Output of a DFT surrogate for real and hypothetical materials:

ML-r2SCAN meta-GGA predicts that the (11-20) surface plane of gallium zirconium niobium oxide GaZrNbO6 (P321, trigonal) has an E_vac − E_VBM of 7.56 eV.
ML-r2SCAN+rVV10 gives the CuSbS3 (011) surface (Pnma, orthorhombic) an E_vac − E_VBM of 5.03 eV.
ML-r2SCAN meta-GGA gives the Ca9As2O6 (100) surface (Pnma, orthorhombic) an E_vac − E_VBM of 2.15 eV.
ML-r2SCAN meta-GGA predicts that the NaBaAsSe3 (0001) surface (P-3, trigonal) has an E_vac − E_VBM of 4.57 eV.
ML-r2SCAN+rVV10 gives the (116) surface of Ga4In5Sb9 (I-4m2) an E_vac − E_VBM of 4.73 eV.
ML-r2SCAN meta-GGA predicts that the Cs2La3Np2AuO11 (102) surface (C2, monoclinic) has an E_vac − E_VBM of 3.40 eV.
ML-r2SCAN+rVV10 predicts that the BaSr2MgSi2O8 (0001) surface (P-3, trigonal) has an E_vac − E_VBM of 5.61 eV.
ML-r2SCAN+rVV10 gives the (311) surface of In2GeSe5 (Cmce) an E_vac − E_VBM of 5.90 eV.
ML-r2SCAN meta-GGA predicts that the (11-20) surface plane of rubidium scandium chromium oxide RbScCr2O8 (R3m, rhombohedral) has an E_vac − E_VBM of 7.87 eV.
ML-r2SCAN+rVV10 gives the LiCa2Y2AsSe4 (22-1) surface (C2/c, monoclinic) an E_vac − E_VBM of 4.47 eV.
ML-r2SCAN meta-GGA gives the K2CdGeS4 (001) surface (I-42m, tetragonal) an E_vac − E_VBM of 4.52 eV.
ML-r2SCAN meta-GGA gives the ZnZrSe2S (10-13) surface (P-3m1, trigonal) an E_vac − E_VBM of 5.91 eV.
ML-r2SCAN+rVV10 predicts that the ZrTaTeAsO10 (001) surface (P21, monoclinic) has an E_vac − E_VBM of 8.05 eV.
ML-r2SCAN meta-GGA gives the As2Te2Se (110) surface (P21/c, monoclinic) an E_vac − E_VBM of 5.14 eV.
ML-r2SCAN+rVV10 predicts that the (11-20) surface of MgGa4Sb4Se (R3m) has an E_vac − E_VBM of 4.90 eV.
ML-r2SCAN meta-GGA predicts that the (001) surface plane of yttrium vanadium oxide YV3O9 (P21/m, monoclinic) has an E_vac − E_VBM of 7.91 eV.
ML-r2SCAN+U gives the (11-23) surface plane of lanthanum fluoride La7F16 (R-3, rhombohedral) an E_vac − E_VBM of 2.95 eV.
ML-r2SCAN meta-GGA predicts that the ScNb2O2N3 (001) surface (Cmcm, orthorhombic) has an E_vac − E_VBM of 5.38 eV.
ML-r2SCAN meta-GGA gives the (11-1) surface of AlAsO3 (P21/m) an E_vac − E_VBM of 6.52 eV.
ML-r2SCAN meta-GGA predicts that the Pa2N3Cl (31-1) surface (C2/m, monoclinic) has an E_vac − E_VBM of 5.14 eV.
ML-r2SCAN+rVV10 gives the CdAl2Te3Se (1-10) surface (P1, triclinic) an E_vac − E_VBM of 5.67 eV.
ML-r2SCAN meta-GGA gives the (010) surface plane of francium calcium gallium selenide FrCa2GaSe4 (Cm, monoclinic) an E_vac − E_VBM of 4.83 eV.
ML-r2SCAN meta-GGA predicts that the (11-1) surface of MoO3·H2O (P1) has an E_vac − E_VBM of 8.00 eV.
ML-r2SCAN meta-GGA predicts that the (110) surface plane of CuGaO2 (copper(I) gallium oxide) (I-42d, tetragonal) has an E_vac − E_VBM of 5.07 eV.
ML-r2SCAN meta-GGA predicts that the MgAlNS (11-20) surface (R3m, rhombohedral) has an E_vac − E_VBM of 5.61 eV.
ML-r2SCAN+rVV10 predicts that the BaSrMgZrS5 (30-1) surface (C2/m, monoclinic) has an E_vac − E_VBM of 5.43 eV.
ML-r2SCAN meta-GGA predicts that the (110) surface plane of zinc beryllium selenide Zn2BeSe3 (Imm2, orthorhombic) has an E_vac − E_VBM of 6.11 eV.
ML-r2SCAN+rVV10 predicts that the CaIn2Te2S2 (0001) surface (R-3m, rhombohedral) has an E_vac − E_VBM of 5.86 eV.
ML-r2SCAN meta-GGA predicts that the Zn2Si3O8 (130) surface (Cmc21, orthorhombic) has an E_vac − E_VBM of 6.98 eV.
ML-r2SCAN meta-GGA predicts that the GeZrO3 (0001) surface (R-3, rhombohedral) has an E_vac − E_VBM of 5.81 eV.
ML-r2SCAN meta-GGA gives the (010) surface plane of CsBiMo2O8 (cesium bismuth double molybdate) (Pccm, orthorhombic) an E_vac − E_VBM of 5.44 eV.
ML-r2SCAN+rVV10 predicts that the (111) surface plane of MgSe (magnesium selenide) (Pm-3n, cubic) has an E_vac − E_VBM of 6.01 eV.